Estimates for ideal, clean interfaces

formula  method  remark  result
NiAl(110)/NiGe(101) interface  surrogate r²SCAN+rVV10  -  work of interfacial separation 3 J/m^2
Pd(111) on V-ended VB2(0001) (aluminium diboride structure)  surrogate r²SCAN+rVV10  this method has passed no lab check, and failed one on pairs that react  work of separation (WoS) 5.3 J/m^2
I41/amd GdVO4(110) on P63mc AlN(10-10)  surrogate r²SCAN+rVV10  -  work of interfacial separation 1.3 J/m^2
hexagonal Co(10-11)/Na₃As(0001) interface  surrogate r²SCAN+rVV10  this method failed a lab check: work of separation  work of interfacial separation 1.3 J/m^2
Nb₃Ge(111)/MgAu(111) interface  surrogate r²SCAN+rVV10  -  work of interfacial separation 2.8 J/m^2
Ru(0001)/Pt₂Si(101) interface  surrogate r²SCAN+rVV10  -  work of interfacial separation 3.5 J/m^2
MgBe₂N₂(10-11)/KCuO₂(010) interface  surrogate r²SCAN+rVV10  -  work of interfacial separation 0.8 J/m^2
ZnV₂O₆(001)/Si(110) interface  surrogate r²SCAN+rVV10  -  work of interfacial separation 0.8 J/m^2